Machine-learning estimates, not calculations

Formula & Symmetry & System & Functional & Complex binding energy for Ba$_\text{Zr}$′′ + Hf$_\text{i}$′′ -> (Ba$_\text{Zr}$–Hf$_\text{i}$)′′′′ (isolated defects minus complex) [eV] \\
\hline
monoclinic HZO (HfZrO$_4$) & Pc, no. 7 & complex formed by substitutional Ba on the Zr site and the Hf self-interstitial, atomically ordered alloy & ML-estimated DFT-HSE06 & 0.09 \\